Machine-learning estimates, not calculations

1. monoclinic HfO2 (P21/c), nearest-neighbour configuration of the F_i defect and an interstitial Cu atom: ML-predicted HSE06 binding energy with pair and constituents neutral 4.36 eV
2. 3C-SiC (F-43m), bismuth on the silicon site paired with scandium in place of one silicon atom: estimated HSE06 (remark: shallow levels aren't counted) +1/0 thermodynamic level (from VBM) 0.1 eV